| compound | symmetry | functional | reflectance (450 nm) [%] |
|---|---|---|---|
| Sr2Ti3Hg6SbMo3 | No. 25 | ML-r2SCAN | 54.0 |
| CaPt5Sn2 | Immm | ML-r2SCAN | 53.9 |
| Al2Au2Sr | No. 139 | ML-r2SCAN | 64.0 |
| Pd21Cu21Ga6Mg14La | No. 162 | ML-r2SCAN | 50.9 |
| HfMg6Be4Ga3Ni10 | P1 | ML-r2SCAN | 49.6 |
| Ga2CoMn5 | No. 115 | ML-r2SCAN | 48.2 |
| Ga9Ir2 | No. 7 | ML-r2SCAN | 57.7 |
| Hg5Ni15Al3Te10O | No. 164 | ML-r²SCAN+rVV10 | 41.5 |
| RuScSi2 | No. 62 | ML-r2SCAN | 47.1 |
| Ir2YSi2 | No. 129 | ML-r2SCAN | 44.4 |
| Pb3NiDy5 | No. 193 | ML-r2SCAN | 46.1 |
| PdCa2Si2 | No. 12 | ML-r2SCAN | 43.0 |